# Surrogate-model predictions for real and hypothetical materials (not first-principles results)

crystalline W3ZrC4 on a-ZrO2 by ML-r2SCAN meta-GGA (remark: a learned potential made the glass; this method failed a lab check) => WF_eff 4.00 eV
Zr6AgAs2 (P-62m) by ML-r2SCAN meta-GGA => E_form -0.66 eV atom⁻¹
Cd3S2Cl2 (I213) by ML-HSE06 hybrid DFT => predicted band gap 3.21 eV
CsNdTeSe (R3m) by ML-GW (G₀W₀@HSE06) (remark: 4f levels left out) => predicted band gap 2.73 eV
MgMoO4 (C2/m), hydrogen in an interstitial position by ML-DD-RSH-CAM (remark: further charges may be stable) => (0/+1) CTL above the VBM 4.69 eV
a-C74O26 (mass density 2.547 g cm⁻³) by ML-r2SCAN+rVV10 (remark: a learned potential made the glass) => formation energy E_f -0.10 eV atom⁻¹
CuAlBr3Cl (Pm) by ML-r2SCAN and r2SCAN+rVV10 => static relative permittivity 4.55
GaAs/GaAs1−xPx (x = 0.4375) heterostructure, (001) orientation, at the in-plane lattice constant of GaAs0.625P0.375 by ML-HSE06 + spin-orbit coupling (remark: this method failed a lab check) => Ec(GaAs0.5625P0.4375) - Ec(GaAs) 0.25 eV
LaMg3(100) [Fm-3m] on AlP(110) [F-43m] by ML-r2SCAN+rVV10 with HSE06 band edges (remark: this method failed a lab check) => n-type SBH 0.57 eV
LiF (Pm-3m) by ML-r2SCAN meta-GGA => bulk elastic modulus 83 GPa
Ti (P6/mmm), Al in dilute solid solution by ML-r2SCAN meta-GGA => solution energy relative to the elemental solute -0.91 eV
GeO2 (Pbcn), Y on Ge's site by ML-HSE06 hybrid DFT (remark: further charges may be stable) => (-1/0) CTL above the VBM 0.85 eV